Q: What does ML-r²SCAN give for Hf3 Mn2 Ni1 Te2 Zn1 (space group I-42m)?
A: The R at the reflectance dip is 42.4 %.

Q: What does ML-r²SCAN give for Cu1 Ir1 V2 (space group I4/mmm)?
A: The R at the reflectance dip is 56.6 %.